Task: estimate the ML-r2SCAN result for the boron arsenide (001)/ScPd interface.
Answer: interface energy 0.14 J/m²

Task: estimate the ML-r2SCAN result for the gallium arsenide (110)/vanadium disilicide interface.
Answer: interface energy 1.65 J/m²